Estimates for ideal, clean interfaces

ML-estimated r²SCAN+rVV10 run on Hf5Si3(10-10)/ZnO(11-20) stack (remark: this method failed a lab check: work of separation) finished: work of separation = 3 J/m²
ML-estimated r²SCAN+rVV10 run on Pd(111)/tetragonal MoO2(001) stack finished: work of separation = 2.1 J/m²
ML-estimated r²SCAN+rVV10 run on V3Si(100)/ScNi2(100) stack finished: work of separation = 4.8 J/m²
ML-estimated r²SCAN+rVV10 run on HgF2(110)/Ho2O2Se(01-11) stack finished: work of separation = 1.6 J/m²
ML-estimated r²SCAN+rVV10 run on CuAu(001)/hexagonal CdS(10-10) stack (remark: this method failed a lab check: work of separation) finished: work of separation = 1.6 J/m²
ML-estimated r²SCAN+rVV10 run on Im-3m Ta(100) on P21/m TaSe3(10-1) finished: work of separation = 2.6 J/m²
ML-estimated r²SCAN+rVV10 run on Ti3Al(20-21)/AlAs(110) stack (remark: this method failed a lab check: work of separation) finished: work of separation = 2.3 J/m²
ML-estimated r²SCAN+rVV10 run on NdMg2(110)/RbCaF3(110) stack (remark: this method failed a lab check: work of separation) finished: work of separation = 1.1 J/m²
ML-estimated r²SCAN+rVV10 run on C2/m TaSb2(10-1) on Ibam SiS2(100) (remark: this method failed a lab check: work of separation) finished: work of separation = 0.2 J/m²
ML-estimated r²SCAN+rVV10 run on film of Nb(110) on NbB(010) (CrB structure) (remark: this method has passed no lab check, and failed one on pairs that react) finished: work of separation = 4.4 J/m²
ML-estimated r²SCAN+rVV10 run on Rh(100)/Zr2Ni(110) stack finished: work of separation = 5.6 J/m²
ML-estimated r²SCAN+rVV10 run on film of Ce(001) on HfN(001) (rock salt structure) (remark: this method has passed no lab check, and failed one on pairs that react) finished: work of separation = 2.4 J/m²